Rough figures, taken from calculations and perturbed at random.

In approximate HSE, the metastable (-/0) CTL above the VBM associated with N on O's site next to Y on Hf's site in HfO2 (Pca21) is about 1.76 eV.
Approximate r²SCAN puts the metastable (2-/-) CTL above the VBM for the Hf-Si pair ($\mathrm{Hf_{La}}$–$\mathrm{Si_{La}}$) in A-type La$_{2}$O$_{3}$ (remark: Hf_La–Si_La(-2) has rearranged away from the named sites; the host may rearrange around Hf_La–Si_La(-2)) at about 3.82 eV.
Approximate r²SCAN puts the metastable (2+/3+) CTL above the VBM for the In-N pair ($\mathrm{In_{Hf}}$–$\mathrm{N_{O}}$) in monoclinic HfO$_{2}$ at 1.2 eV.
If you need the metastable (3-/2-) CTL above the VBM for the vacancy-vacancy pair ($\mathrm{V_{S}}$–$\mathrm{V_{S}}$) in 2H-MoS$_{2}$ (remark: v_S–v_S(-3) has its parts in two layers; v_S–v_S(-2) may not be converged), approximate HSE gives about 1.04 eV.
Modelling antisite Si on the N sublattice ($\mathrm{Si_{N}}$) in beta-Si$_{3}$N$_{4}$ with approximate r²SCAN, one finds that the metastable (0/+) CTL above the VBM is about 2.9 eV.
The metastable (+/2+) CTL above the VBM obtained with approximate PBE0 for Hf on Zr's site next to Sc on Zr's site in monoclinic ZrO2 (P21/c) is about 0.89 eV.
If you need the metastable (+/2+) CTL above the VBM for O on As's site next to Sn on Ga's site in zinc-blende GaAs (F-43m), approximate r²SCAN gives 0.39 eV.
If you need the metastable (-/0) CTL above the VBM for the Ge-vacancy pair ($\mathrm{Ge_{La}}$–$\mathrm{V_{La}}$) in A-La$_{2}$O$_{3}$ (remark: the host may rearrange around Ge_La–v_La(0); Ge_La–v_La can rearrange into a lower defect), approximate r²SCAN gives 0.79 eV.
Property: metastable (-/0) CTL above the VBM; system: the P-vacancy pair ($\mathrm{P_{Te}}$–$\mathrm{V_{Te}}$) in CdTe (remark: the host may rearrange around P_Te–v_Te(-1)); approximate HSE value: 0.46 eV.
The approximate HSE metastable (-/0) CTL above the VBM for the C-Y pair ($\mathrm{C_{O}}$–$\mathrm{Y_{Hf}}$) in monoclinic HfO$_{2}$ (P2$_{1}$/c) is 2.86 eV.
For Al on Zr's site next to Y on Hf's site in HfZrO4 (Pc, an ordered alloy), the approximate r²SCAN metastable (-/0) CTL above the VBM is about 0.67 eV.
Note that the approximate r²SCAN metastable (2-/-) CTL above the VBM for the Ti-vacancy pair ($\mathrm{Ti_{Hf}}$–$\mathrm{V_{Si}}$) in HfSiO$_{4}$ (I4$_{1}$/amd) (remark: Ti_Hf–v_Si can rearrange into a lower defect) is 2.4 eV.
The entry for the S-vacancy pair ($\mathrm{S_{O}}$–$\mathrm{V_{Ga}}$) in monoclinic Ga$_{2}$O$_{3}$ (remark: S_O–v_Ga can rearrange into a lower defect) records the approximate r²SCAN metastable (3-/2-) CTL above the VBM as 2.12 eV.
Approximate r²SCAN predicts the metastable (6-/5-) CTL above the VBM for the C-O pair ($\mathrm{C_{Al}}$–$\mathrm{O_{i}}$) in alpha-Al$_{2}$O$_{3}$ (R$\bar{3}$c) (remark: some electrons of C_Al–O_i(-5) may be the host's own; C_Al–O_i(-5) may not be converged) to be 6.95 eV.
The entry for P on Si's site next to a vacancy of N in β-Si3N4 (P63/m) (remark: P_Si–v_N can rearrange into a lower defect) records the approximate HSE metastable (3-/2-) CTL above the VBM as 4.3 eV.
For an O interstitial defect ($\mathrm{O_{i}}$) in 4H-SiC, the metastable (2-/-) CTL above the VBM at the approximate HSE level of theory is 1.53 eV.
Evaluating the metastable (+/2+) CTL above the VBM for the O vacancy ($\mathrm{V_{O}}$) in zircon (ZrSiO$_{4}$) with approximate PBE0 gives 3.81 eV.
